Properties predicted by machine learning for known or invented materials (not simulated directly).

| Compound | Symmetry | Theory | Result |
|---|---|---|---|
| monoclinic BaSiSe$_{3}$ | #15 | ML-r2SCAN+rVV10 | bulk modulus B 29 GPa |
| amorphous As$_{55}$Se$_{35}$S$_{10}$ | - | an ML model of a learned potential | density 4.1 g/cm^3 |